Machine-learning estimates, not calculations

When P on Hf's site next to Sn on Hf's site in HfO2 in Pca21 is calculated with surrogate HSE06, the binding energy (positive if they attract) (P_Hf(-1) + Sn_Hf(-2) → P_Hf–Sn_Hf(-3)) is 0.46 eV. When a nearest-neighbor Ca_Ga–Cl_i pair in GaN is calculated with ML-predicted HSE06, the binding energy (positive if they attract) (between neutral defects) is 2.92 eV.